Estimates for ideal, clean interfaces

compound; method; remark; interface separation energy [J/m2]
NiAl(110)/Sc4C3(110) interface; ML-predicted r2SCAN+rVV10; this method failed a lab check: work of separation; 1.8
α-W(100)/Ti(10-11) interface; ML-predicted r2SCAN+rVV10; -; 5.9